According to ML-r2SCAN+rVV10, SrLaPO [R3m] has a bulk modulus of 67 GPa.

At the ML-DFT-r2SCAN level, Mg3Y3MnSb2 [P-62m] shows a bulk modulus of 58 GPa.

At the ML-DFT-r2SCAN level, dititanium carbide [Pbcn] shows a bulk modulus of 180 GPa.

According to ML-DFT-r2SCAN, Sr₈PdAg₂ [C2/m] has a bulk modulus of 17 GPa.

At the ML-DFT-r2SCAN level, In₄Ni₉Ir₃C₄ [P3̄1m] shows a bulk modulus of 204 GPa.

At the ML-DFT-r2SCAN level, NaCuAg8SnS7 [Pmn21] shows a bulk modulus of 53 GPa.

At the ML-DFT-r2SCAN level, SrPdIn2Sn [I4mm] shows a bulk modulus of 59 GPa.

At the ML-DFT-r2SCAN level, Cu₈Si₂GePd [P2₁/c] shows a bulk modulus of 148 GPa.

According to ML-DFT-r2SCAN, InMg₃ [P6₃/mmc] has a bulk modulus of 46 GPa.

According to ML-r2SCAN+U+rVV10, LuI₂ [C2/m] has a bulk modulus of 18 GPa.

According to ML-r2SCAN+rVV10, C4H8ZrO6 [P-1] has a bulk modulus of 21 GPa.

At the ML-DFT-r2SCAN level, rubidium orthophosphate [Pnma] shows a bulk modulus of 38 GPa.

At the ML-r2SCAN+rVV10 level, Y₆PtI₁₀ [P1̄] shows a bulk modulus of 20 GPa.

According to ML-r2SCAN+rVV10, C8H20N2NiO6 [P21/c] has a bulk modulus of 18 GPa.

According to ML-r2SCAN+rVV10, Ag₃GeTe₄ [Pm3̄m] has a bulk modulus of 69 GPa.

At the ML-DFT-r2SCAN level, CaZn₂GaGe [I4mm] shows a bulk modulus of 67 GPa.

According to ML-DFT-r2SCAN, Ca₄In₃Nb [I4/mmm] has a bulk modulus of 42 GPa.

At the ML-DFT-r2SCAN level, HfMn2SnAs4 [R-3m] shows a bulk modulus of 65 GPa.

According to ML-r2SCAN+U, manganese(II) molybdate [C2/m] has a bulk modulus of 84 GPa.

At the ML-DFT-r2SCAN level, ordered Ba₀.₅Ca₁.₅Hf₃Mg [P4/mmm] shows a bulk modulus of 38 GPa.

According to ML-r2SCAN+rVV10, Sr₂GeS₅ [Cm] has a bulk modulus of 32 GPa.

According to ML-DFT-r2SCAN, Rh₅TlSi [P4/mmm] has a bulk modulus of 202 GPa.

At the ML-DFT-r2SCAN level, Ba₃GaAt₆ [Cmm2] shows a bulk modulus of 16 GPa.

At the ML-DFT-r2SCAN level, MgSc2Ti10Zn6Cr5 [Amm2] shows a bulk modulus of 90 GPa.

At the ML-DFT-r2SCAN level, Li₃La₂Ni₆Rh [P3̄m1] shows a bulk modulus of 86 GPa.

According to ML-DFT-r2SCAN, TiTa6Mn2 [C2/m] has a bulk modulus of 207 GPa.

According to ML-DFT-r2SCAN, Hf2ZrNb3In2C2 [P4/mmm] has a bulk modulus of 162 GPa.

According to ML-DFT-r2SCAN, LiGa₃Si₃Ag₄Pt₄ [I4/mmm] has a bulk modulus of 124 GPa.

According to ML-r2SCAN+rVV10, Ta10CsS3 [P4mm] has a bulk modulus of 70 GPa.

At the ML-DFT-r2SCAN level, Mg4AlPd5 [P4/mmm] shows a bulk modulus of 112 GPa.

According to ML-DFT-r2SCAN, Ba₂Pt₃ [R3̄m] has a bulk modulus of 54 GPa.

At the ML-DFT-r2SCAN level, NbTiCr₄ [F4̄3m] shows a bulk modulus of 237 GPa.